Please note that all values here are machine-learned estimates of the indicated method's results, not actual calculations or measurements. Some random noise has been added.

The pair binding energy (neutral charge states, negative if unbound) that ML-predicted HSE06 assigns to Ag substituting for Ce paired with the V_Ce defect at nearest-neighbour distance in fluorite CeO2 is -0.6 eV.
The ML-predicted HSE06 pair binding strength (energy by which the neutral pair lies below its separate neutral constituents) for BeO with a single Sb atom replacing O sitting right next to one Hf atom in an interstitial position is 4.99 eV.
For the pair binding energy (energy of the isolated neutral defects minus that of the neutral pair) for the As monovacancy next to a single F atom replacing As in GaAs (F-43m), the ML-predicted HSE06 value is 2.5 eV.
For Se occupying one S site with a single Li interstitial as its nearest neighbour in bulk 2H-MoS2 (remark: all defects neutral), ML-predicted HSE06 gives the defect-pair binding energy as about 0.0 eV.
Question: For the nearest-neighbour pair of interstitial Li and Sr occupying one Si site in SiC (F-43m) (remark: all defects neutral), what is the pairwise binding energy in ML-predicted HSE06? Answer: about 2.1 eV.
The pairing energy (isolated neutral defects minus neutral pair, positive if bound) obtained with ML-predicted HSE06 for a pair of adjacent defects in 4H-SiC comprising the Fe-on-Si substitution and the Cl_i defect is 2.85 eV.
Entry for As occupying one Cu site and Sn at a site normally held by Cu on neighbouring sites in Cu2O (Pn-3m): ML-predicted HSE06 binding energy (neutral pair relative to its separate neutral parts, positive if bound) = about 1.17 eV.
Result for the nearest-neighbour configuration of Se occupying one O site and W at an interstitial site in SnO2 (P42/mnm), ML-predicted HSE06 level, complex binding energy (sum of the two neutral formation energies minus that of the neutral pair): 0.18 eV.
The short answer is that the ML-predicted HSE06 neutral binding energy (referenced to the two isolated neutral defects, positive if pairing is favoured) for a pair of adjacent defects in BeO (P63mc) comprising the O monovacancy and Y substituting for Be is about 1.0 eV.
If ML-predicted HSE06 is used for the nearest-neighbour pair of substitutional Si on the Te site and one Y atom in place of a host Cd atom in CdTe (F-43m), the resulting pair dissociation energy (energy needed to split the neutral pair into isolated neutral defects) is about 1.51 eV.
In ML-predicted HSE06, the association energy (energy released on pairing, with all species neutral) associated with one Mo atom in an interstitial position in the first coordination shell of As on the Se sublattice in ZnSe (F-43m) is about 2.5 eV.
Question: For Bi substituting for Ge paired with the Ge vacancy at nearest-neighbour distance in quartz-type GeO2, what is the binding energy (neutral pair relative to its separate neutral parts, positive if bound) in ML-predicted HSE06? Answer: about 6.46 eV.
[ML-predicted HSE06] The pair stabilization energy (energy saved by combining two neutral defects into a neutral complex) for Al2O3 (C2/m) containing an interstitial O atom and As at a site normally held by O as nearest neighbours is 2.1 eV.
Based on ML-predicted HSE06, the binding energy (drop in energy from two distant neutral defects to one neutral pair) for a single Au atom replacing Al paired with the C-on-As substitution at nearest-neighbour distance in zinc-blende AlAs is estimated at -0.1 eV.
[ML-predicted HSE06] The binding energy (energy released when two neutral defects form a neutral pair) for the 1NN complex of a single Zr adatom with the Au_W substitutional defect in monolayer WS2 is 6.3 eV.
The predicted neutral-pair binding energy for substitutional Sb on the W site directly beside Nb on the W sublattice in monolayer WS2, using ML-predicted HSE06, is 0.9 eV.
Note on a single Hf interstitial immediately neighbouring the Co_Ga substitutional defect in zinc-blende GaSb (remark: all defects neutral): pairwise binding energy with ML-predicted HSE06 is 2.1 eV.
Going by ML-predicted HSE06, the association energy (energy released on pairing, with all species neutral) for the Si-on-N substitution and the O-on-N substitution on neighbouring sites in BN (P63/mmc) should be about 3.60 eV.
